Surrogate-model predictions for known or invented materials (not simulated directly)

Task: estimate the ML-r²SCAN result for Ca3Ir4Si4 in I-43m.
Answer: CIE L* 67.8

Task: estimate the ML-r²SCAN result for Sr2AgIn6 in P-3m1.
Answer: CIE L* 84.5

Q: What does ML-r2SCAN+rVV10 give for InHf3S6 in P-31m?
A: The CIE L* is 57.1.

Task: estimate the ML-r2SCAN+rVV10 result for CrZrBiSb in P-6m2.
Answer: CIE L* 74.7

Task: estimate the ML-r2SCAN+rVV10 result for Hf4Bi2AsP in P2.
Answer: CIE L* 74.1

Q: What does ML-r²SCAN give for SrSc3Cu7Si2 in Cmm2?
A: The CIE L* is 77.1.

Task: estimate the ML-r²SCAN result for Y2Fe5IrRh4 in Pnnm.
Answer: CIE L* 80.8

Q: What does ML-r²SCAN give for La6Al9V3SbPt4 in Amm2?
A: The CIE L* is 77.8.

Task: estimate the ML-r²SCAN result for Ca2Ag3Y4In in P-4m2.
Answer: CIE L* 76.4

Q: What does ML-r²SCAN give for YCuAu4Zn2 in R-3m?
A: The CIE L* is 87.3.

Task: estimate the ML-r²SCAN result for Nb4ReFe2N in P-3m1.
Answer: CIE L* 80.1

Q: What does ML-r²SCAN give for Fe3Ni2Ir3PtW in Cmmm?
A: The CIE L* is 84.2.

Task: estimate the ML-r²SCAN result for SbTeS4 in P2/m.
Answer: CIE L* 70.6

Q: What does ML-r2SCAN+rVV10 give for Gd3SiS2 in Cmcm?
A: The CIE L* is 63.3.

Q: What does ML-r²SCAN give for CaScPd2Pt6B2 in P6/mmm?
A: The CIE L* is 80.6.

Q: What does ML-r²SCAN give for CaIrPdZn2 in R-3m?
A: The CIE L* is 80.2.

Task: estimate the ML-r²SCAN result for Sr4Ga3Si8Pd4O in R3m.
Answer: CIE L* 73.3

Task: estimate the ML-r²SCAN result for BaCu2Zn3 in Cmcm.
Answer: CIE L* 83.6

Task: estimate the ML-r²SCAN result for La4Mg in I4/mmm.
Answer: CIE L* 84.8

Task: estimate the ML-r²SCAN result for Y2PdZn in Pmma.
Answer: CIE L* 74.7

Q: What does ML-r²SCAN give for La2MgIr3Ge4 in P-4m2?
A: The CIE L* is 72.1.

Task: estimate the ML-r2SCAN+rVV10 result for BaHfBeAs3 in P21/m.
Answer: CIE L* 64.2

Q: What does ML-r²SCAN give for Ir8Si in Cmmm?
A: The CIE L* is 86.6.

Task: estimate the ML-r²SCAN result for Ru2AlSi3 in P4mm.
Answer: CIE L* 70.3

Q: What does ML-r²SCAN give for Ni9Be2Ge4 in I-42m?
A: The CIE L* is 77.1.

Task: estimate the ML-r²SCAN result for Ti5Co in P4/mmm.
Answer: CIE L* 76.5

Q: What does ML-r²SCAN give for Y4ZnCu3 in P4/mmm?
A: The CIE L* is 70.8.

Q: What does ML-r²SCAN give for MgNi2Rh in R-3m?
A: The CIE L* is 84.4.

Task: estimate the ML-r²SCAN result for Y8Cu20Bi3Sb in P-6m2.
Answer: CIE L* 77.6

Task: estimate the ML-r²SCAN result for Mg2NiIn2 in Ibam.
Answer: CIE L* 85.2

Q: What does ML-r²SCAN give for Mg2Pd9Sn in I4mm?
A: The CIE L* is 82.8.

Task: estimate the ML-r²SCAN result for PdPtGa2 in Pmn21.
Answer: CIE L* 77.9